Compound	Theory	Valence offset (film less substrate) [eV]
β-BeO2H2(001)/cubic AlP(110) heterojunction	ML-r²SCAN+rVV10 with HSE06 band edges	-3.82
tetragonal Ba2ZrO4(001)/cubic GaAs(100) heterojunction	ML-r²SCAN+rVV10 with HSE06 band edges	-2.93
hexagonal GaN(11-20)/GaSe(0001) [P6_3/mmc] heterojunction	ML-r²SCAN+rVV10 with HSE06 band edges	-0.77
tetragonal BaCu2O2(112)/scheelite-type CaZnF4(001) heterojunction	ML-r²SCAN+rVV10 with HSE06 band edges	4.72